| Compound | Theory | Schottky barrier to the conduction band [eV] |
|---|---|---|
| Zr-terminated SrZrO₃ (101)/Bi (0001) interface | ML-r2SCAN+rVV10 with HSE06 band edges | 2.61 |
| brookite-structured TiO₂ (001)/Pb (001) interface | ML-r2SCAN+rVV10 with HSE06 band edges | 0.44 |